# Learned estimates of DFT results for possibly hypothetical materials (not simulated directly)

When RhMg3Cu12 in P4/mmm is calculated with ML-r2SCAN, the smallest intraband plasma frequency is 5.3 eV. We ran ML-r2SCAN on monoclinic Y4Ge5Si2 in P2/m, no. 10 and found that its smallest intraband plasma frequency is 3.2 eV. We ran ML-r2SCAN on monoclinic Hf9Al2AgRu6 in C2, no. 5 and found that its smallest intraband plasma frequency is 1.9 eV. When monoclinic LaMgTiFeNiBi in P2/m, no. 10 is calculated with ML-r2SCAN, the smallest intraband plasma frequency is 1.3 eV.